Estimates, from a fitted model

Columns: ML-estimated fundamental gap [eV]; ML-estimated highest optical mode frequency [cm⁻¹]; ML-estimated high-frequency relative permittivity
Fe2As0.01P0.99O5 | 1.46 1054 6.0
neodymium digermanate (Nd2Ge2O7) (space group P1, no. 1) | 4.82 850 3.6
Ga0.7In1.3Se3 | 2.05 269 6.6
Eu4O4S4Ti (space group C2/m, no. 12) | 1.21 538 7.1
C2NiS4 | 1.90 1239 6.1
Br3P2Zn4 | 2.52 360 5.5
neodymium diselenide (NdSe2) | 1.00 208 12
AlAs0.2P0.8 | 2.25 453 7.5
LuP0.7As0.3O4 | 6.81 1069 3.1
RuPbIO2 | 1.12 663 8
CdSe3Ti | 0.64 281 12
La3Ge5N9O | 3.24 903 5.5
SnC6P2H18Br4 (space group P21/c, no. 14) | 3.56 3131 3.0
AuHfRbS3 | 1.99 359 6.3
K3LiO7P2 | 7.24 1139 2.3
FeBCl5 | 3.73 804 3.1
CsPb2Cl1.57Br3.43 | 3.84 190 4.3
Ba3Cl2Cr2O5 (space group I4/mmm, no. 139) | 2.54 635 4.0
LaMoN3 | 1.08 845 12
In0.95Lu0.05GaZnO4 | 3.40 664 3.7
BaCu0.7Sr0.3TeF | 2.31 249 5.3
Ag2CaFeP2 | 0.44 355 14
Ca2Si0.39Ge0.61 (space group Pnma, no. 62) | 1.14 255 13
Cs3GdTb2Te6 | 2.15 157 6.0